crystal; symmetry; system; functional; HSE06+D4 adsorption energy of hydrogen [eV]
HfO4Tc; No. 13; (1 1 1) face; an ML model of the study of adsorption in HSE06+D4 (starting from r2SCAN's structures); -1.18